LiCe4Ti6Ag3O20 (space group P21) / ML-r2SCAN meta-GGA / static dielectric constant 46.4
Al (111)/rhombohedral perovskite-structured LaAlO₃ (112̄0) stack / ML-r2SCAN+rVV10 with HSE06 band edges / Φ_Bn 1.04 eV
YMnS₃ (space group Pmn2₁, No. 31) / ML-r2SCAN+D4 / shear modulus G 32.0 GPa
Si₀.₅₄Ti₀.₃₄Zr₀.₁₂O₁.₄₅N₀.₃₆ glass / an ML model of a learned potential / density 3.29 g/cm³
Fe (110) deposited on FeSe₂ (101) / ML-r2SCAN+rVV10 (remark: this method failed a lab check) / work of separation W_sep 2.60 J/m2
Nb₃O₇Cl (space group Pnma, No. 62), (100) facet / ML-r2SCAN meta-GGA / E_surf 0.27 J/m2
Si₀.₆₇Zr₀.₁₇Ba₀.₁₆O₁.₄₈N₀.₂₄ glass / ML-r2SCAN+rVV10 (remark: a learned potential made the glass) / elastic modulus (E) 77 GPa
PaTcGe (space group P6̄2m, No. 189) / ML-r2SCAN meta-GGA (remark: without LO-TO splitting) / highest optical phonon frequency at Γ 242 cm^-1
interface of GaAs with In₀.₁₂₅Ga₀.₈₇₅Sb, coherently strained to (001)-oriented In₀.₂₈Al₀.₇₂As / ML-HSE06+SOC (remark: this method failed a lab check) / valence band offset ΔE_v (positive if lower in In₀.₁₂₅Ga₀.₈₇₅Sb) -0.93 eV
Cs₂CdGeTe₃Se (space group C2/m, No. 12) / ML-r2SCAN meta-GGA (remark: without LO-TO splitting) / highest optical phonon frequency at Γ 269 cm^-1
Ge₃MoO₆ (space group R3̄, No. 148) / ML-r2SCAN+U and HSE06 / static dielectric constant 14.7
SiO₂–B₂O₃–P₂O₅–Na₂O glass (63 mol% SiO₂, 20.5 mol% B₂O₃, 8.9 mol% P₂O₅, 7.5 mol% Na₂O) / ML-r2SCAN+rVV10 (remark: a learned potential made the glass) / formation energy relative to the pure elements -2.70 eV atom⁻¹